crystal, space group, system, method, result
NaMg2Al2BS2O13, P-1, -, ML-r2SCAN, direction-averaged phonon thermal conductivity of the isotopically pure crystal at 300 K from the Boltzmann transport equation with r2SCAN 3.8 W/mK
GdHoMgTe2Se2, Fd-3m, at 300 K, ML-r2SCAN+rVV10, lattice contribution to thermal conductivity in the isotopically pure limit 3.19 W/mK
CaSrV₂O₇, P2₁/c, T/K = 300, ML-r2SCAN, lattice contribution to thermal conductivity in the isotopically pure limit 1.55 W/mK
Mg₃ZnS₄, I-42m, temperature: 300, ML-r2SCAN, direction-averaged phonon thermal conductivity of the isotopically pure crystal at 300 K from the Boltzmann transport equation with r2SCAN 17.8 W/mK
takedaite (Ca₃(BO₃)₂), -, T/K = 300, ML-r2SCAN, lattice contribution to thermal conductivity in the isotopically pure limit 2.05 W/mK
Sr2Be5Sn2CO9, R-3, at 300 K, ML-r2SCAN, lattice contribution to thermal conductivity in the isotopically pure limit 3.9 W/mK
Li₂Ca₆Mg₃ZrS₁₂, Cm, T/K = 300, ML-r2SCAN+rVV10, lattice contribution to thermal conductivity in the isotopically pure limit 3.3 W/mK
BaLa₂TiN₄, Cmcm, T/K = 300, ML-r2SCAN, lattice contribution to thermal conductivity in the isotopically pure limit 3.04 W/mK
Cd3Ga2Te6, R3, at 300 K, ML-r2SCAN+rVV10, lattice contribution to thermal conductivity in the isotopically pure limit 1.85 W/mK
Sr₄Sm₄Ga₃AlO₁₆, Cm, T/K = 300, ML-r2SCAN, lattice contribution to thermal conductivity in the isotopically pure limit 2.14 W/mK
Zn2CuTa2O8, C2/c, at 300 K, ML-r2SCAN+U, lattice contribution to thermal conductivity in the isotopically pure limit 4.4 W/mK
SrCaMg3Ni3O8, C2/c, -, ML-r2SCAN+rVV10, direction-averaged phonon thermal conductivity of the isotopically pure crystal at 300 K from the Boltzmann transport equation with r2SCAN 6.3 W/mK
YAg3S3, R-3, -, ML-r2SCAN, direction-averaged phonon thermal conductivity of the isotopically pure crystal at 300 K from the Boltzmann transport equation with r2SCAN 0.57 W/mK
MnCo₄PO₆F₆, C2/c, T/K = 300, ML-r2SCAN+U, lattice contribution to thermal conductivity in the isotopically pure limit 4.1 W/mK
Ag₂CdGeS₄, Pc, -, ML-r2SCAN, direction-averaged phonon thermal conductivity of the isotopically pure crystal at 300 K from the Boltzmann transport equation with r2SCAN 0.48 W/mK
CdGa₂₄PbAs₂₆, R3, -, ML-r2SCAN+rVV10, direction-averaged phonon thermal conductivity of the isotopically pure crystal at 300 K from the Boltzmann transport equation with r2SCAN 14.8 W/mK